Please note that all values here are machine-learned estimates of the indicated method's results, not actual calculations or measurements. Some random noise has been added.

We consider the Ta(110)/molybdenum disilicide-type WSi2(101) stack with Cr at a coverage of 0.55 ML between the layers (remark: not checked against measurements), for which the ML-predicted r2SCAN work of adhesion (energy per area to part the interface into relaxed surfaces, leaving the impurity where the energy is lower) is about 4.2 J/m².
Within the ML-predicted HSE06 approximation, the binding energy (cost of moving the two defects far apart, all species neutral) for rhombohedral LaAlO3 with Ti at a site normally held by La sitting right next to one Na atom in an interstitial position takes the value 3.0 eV.
For a single Ru interstitial added to a monovacancy with two N substituted in its first shell in Si (Fd-3m) (remark: all defects neutral), ML-predicted HSE06 gives the incremental interstitial binding energy as 1.9 eV.
The short answer is that the ML-predicted r2SCAN dopant segregation energy for an extra F atom between lattice sites placed at the amorphous Ho0.7Si0.3O1.41N0.16-on-Ge(001) interface (remark: an idealized interface; a learned potential made the glass) is about -2.5 eV.
The relaxed separation energy per unit area that ML-predicted r2SCAN+rVV10 assigns to TiSi2(111) (C54 structure) covered first with S at a coverage of 0.80 ML and then with Al3Sc(111) (remark: this method has passed no lab check, and failed one on pairs that react) is 1.47 J/m2.
ML-predicted r2SCAN segregation energy for a single Cr interstitial at the HfIr3/SiGe(110) interface (remark: an idealized interface): -1.3 eV.
The entry for Ge (Fd-3m) containing one W atom in an interstitial position attached to a complex of one vacancy and three Zn on adjoining lattice sites records the ML-predicted HSE06 interstitial binding energy (relative to the existing neutral cluster and a distant neutral interstitial, positive if bound) as 2.32 eV.
